Within ML-r2SCAN+U, Mn₂RuReO₆ (space group P2₁/c, #14) is found to have a hole DOS effective mass of 3.9 m_0.
Cs₃PoF (space group Pm3̄m, #221) was studied in ML-r2SCAN+rVV10, where its hole DOS effective mass equals 3.80 m_0.
Within ML-r2SCAN meta-GGA, ordered K₀.₅Li₁.₅S (space group Fd3̄m, #227) is found to have a hole DOS effective mass of 3.84 m_0.
KNaAl₂O(TaO₄)₂ (space group Pnma, #62) was studied in ML-r2SCAN meta-GGA, where its hole DOS effective mass equals 7.0 m_0.
Within ML-r2SCAN meta-GGA, CaZn₇Se₈ (space group P3m1, #156) is found to have a hole DOS effective mass of 2.17 m_0.
Within ML-r2SCAN+rVV10, Mg₂ScSbN₄ (space group P2/c, #13) is found to have a hole DOS effective mass of 1.83 m_0.
CsBi₂S₄ (space group P1̄, #2) was studied in ML-r2SCAN+rVV10, where its hole DOS effective mass equals 2.37 m_0.
Within ML-r2SCAN+rVV10, C₈Tl₈ClN₃O₅Ru (space group P1̄, #2) is found to have a hole DOS effective mass of 5.1 m_0.
Within ML-r2SCAN meta-GGA, Be₂OSe (space group I4̄2d, #122) is found to have a hole DOS effective mass of 1.70 m_0.
Ca₂YFe₂GaO₇ (space group Cc, #9) was studied in ML-r2SCAN+U, where its hole DOS effective mass equals 8.3 m_0.
Within ML-r2SCAN meta-GGA, CaPdSeO₆ (space group P312, #149) is found to have a hole DOS effective mass of 10.0 m_0.
Within ML-r2SCAN+rVV10, Hg2As2Se6 (space group C2/c) is found to have a hole DOS effective mass of 2.22 m_0.